Machine-learning estimates, not calculations

{"formula": "ZnTe", "sg": "F-43m", "case": "0 state of Ta_i, zinc-blende", "xc": "estimated HSE06", "long-range migration barrier [eV]": 1.44}
{"formula": "SiC", "case": "S interstitial with charge -2, 4H", "xc": "ML-predicted r2SCAN", "diffusion barrier [eV]": 1.7}
{"formula": "SnO2", "sg": "P42/mnm", "case": "Pt_int in charge state +4, rutile", "xc": "ML-predicted r2SCAN", "long-range migration barrier [eV]": 1.46}
{"formula": "tetragonal ZrO2", "case": "0 state of Ru(i)", "xc": "ML-predicted r2SCAN", "hopping barrier for long-range diffusion [eV]": 1.66}
{"formula": "GaP", "sg": "F-43m", "case": "interstitial sodium diffusion, zinc-blende, charge +1", "xc": "estimated r2SCAN", "migration barrier [eV]": 1}
{"formula": "Y2O3", "sg": "Ia-3", "case": "interstitial Pd atoms in charge state +1, bixbyite", "xc": "surrogate r2SCAN", "rate-limiting migration barrier [eV]": 0.86}
{"formula": "zinc-blende CdTe", "case": "+3 state of Cr on interstitial sites", "xc": "ML-predicted r2SCAN", "migration enthalpy [eV]": 0.97}
{"formula": "zinc-blende AlAs", "case": "interstitial Zn [0]", "xc": "ML-r2SCAN", "migration enthalpy [eV]": 0.77}